A fitted model's guesses for known or invented materials (not first-principles results).

Compound & Symmetry & Theory & Predicted band-gap energy [eV] \\
\hline
K2Ra3Ta2W2O15 & P-3m1, trigonal & ML-r²SCAN & 3.21 \\